Estimates, from a fitted model

The room-temperature ML-estimated ΔH_f for U2TiH4O10 is approximately -2.38 eV atom⁻¹.